Within ML-r2SCANh, Na3SrNbB2O10 (R-3, #148) is found to have a static relative permittivity of 10.
an amorphous SiO2/HfO2 gate stack with 75% Be–25% Ba oxide dipole layer was studied in ML-r2SCAN (remark: a learned potential made the glass; this method failed a lab check; the HfO2 is largely crystalline), where its Vth shift equals -0.42 V.
CrMnPt6 (P4/mmm, #123) was studied in ML-r2SCAN, where its plasma frequency ωp equals 4.8 eV.
Within ML-r2SCAN with HSE06 band edges, antisite Rb on the Na sublattice (Rb_{Na}) in ordered Rb2.5Na0.5As (P6_3/mmc, #194) (in the growth environment that most promotes this defect) (remark: further charges may be stable) is found to have a formation energy with the Fermi level at midgap of 0.1 eV.
InSnPbCl5 (Cm, #8) was studied in ML-r2SCAN+rVV10, where its average electron effective mass equals 0.8 m0.
Within ML-r2SCAN+rVV10, H13C4Br2N5O2 (P2_1, #4) is found to have a hole effective mass of 8 m0.
Within an ML model of a dielectric-dependent hybrid + SOC, KNbO3/NaTaO3 on NaTaO3(001) (remark: this method failed a lab check) is found to have a hole barrier from KNbO3 into NaTaO3 of 0.4 eV.
The (010) surface of Cd3CoSe4 (Pmc21) was studied in ML-r2SCAN, where its VBM depth below vacuum equals 5.7 eV.
A (10-12)-oriented surface of Ti4TaRh5 (P-3m1, #164) was studied in ML-r2SCAN, where its electron work function equals 4.1 eV.
Within ML-r2SCAN, a-SiWAlOx (Si:W:Al = 66:27:7) (remark: a learned potential made the glass) is found to have a static dielectric constant of 5.2.
A (010)-oriented surface of CeSi (Cmcm, #63) was studied in ML-r2SCAN+rVV10, where its electron work function equals 2.3 eV.
Within ML-r2SCAN, ScZr2Au2 (I4/mmm, #139) is found to have an estimated band-gap energy of 0.0 eV.
A (001)-oriented surface of Ta2ZrHg (P4/nmm, #129) was studied in ML-RPBE, where its DFT-RPBE adsorption energy E_ads of H equals 0.4 eV.
Rb2Li2NpSe4 (Pbam, #55) was studied in ML-r2SCAN+rVV10, where its shear modulus of elasticity equals 18 GPa.
Within ML-r2SCAN+rVV10 with HSE06 band edges, P6/mmm Li3N(11-20) on I-42d CuAlS2(101) is found to have a hole barrier from Li3N into CuAlS2 of 0.6 eV.
A (061)-oriented surface of RbLuCuS3 (Cmcm, #63) was studied in an ML model of the study of adsorption in HSE06 (starting from r2SCAN's structures), where its HSE06-calculated hydrogen adsorption energy ΔE_H equals -0.7 eV.